Learned estimates of DFT results:

| Formula | Space group | Case | Theory | Remark | Result |
|---|---|---|---|---|---|
| HfGaIn4 | P-4m2 | - | ML-r2SCAN | - | intraband plasma frequency 4.91 eV |
| triclinic In20Pd36YZn14 | P-1, #2 | - | ML-r2SCAN | - | enthalpy of formation -0.55 eV/atom |
| P-3m1 CaMg2Bi2(10-11) grown on R-3m KDyS2(10-11) | - | - | ML-r2SCAN+rVV10 with HSE06 band edges | 4f levels left out | barrier height for holes going from the film to the substrate 2.98 eV |
| TiV3Si3B | P213 | Ti and B on each other's sites, charge: 0 | ML-r2SCAN | - | formation energy of a close antisite pair 3.93 eV |
| P-43m Cu3TaS4(110) on R-3c Al2O3(0001) | - | - | ML-r2SCAN+rVV10 | this method failed a lab check | work of separation 0.95 J m-2 |
| orthorhombic Al6Cu6Sr | Immm, #71 | - | ML-r2SCAN | - | average linear thermal expansivity at T = 300 K 15.0 10⁻⁶/K |
| β-ClHfN | - | - | ML-r2SCAN and r2SCAN+rVV10 | - | electronic dielectric constant 4.83 |
| rhombohedral K5Sn2 | R-3m, #166 | - | ML-r2SCAN | - | estimated E_g 0.00 eV |